Output of a DFT surrogate for possibly hypothetical materials

When Ga5SnP [P4/mnc] is calculated with ML-r²SCAN, the room-temperature resistivity is 21.0 μΩ·cm.

When LaMg<sub>3</sub>In<sub>2</sub> [C2/m, no. 12] is calculated with ML-r²SCAN, the room-temperature resistivity is 38.3 μΩ·cm.